Learned estimates of DFT results for known or invented materials (not calculations)

C2CaO6Sn [Pbca, no. 61] was studied in ML-r²SCAN, without spin-orbit coupling, averaged at 300 K, over all directions, where its avg. mh* equals 5 m_0.

Within ML-DFT-r2SCAN, NaBiF4 (sodium bismuth tetrafluoride) [I4/mcm, no. 140] is found to have an effective mass of a hole (m*h) of 3 m_0.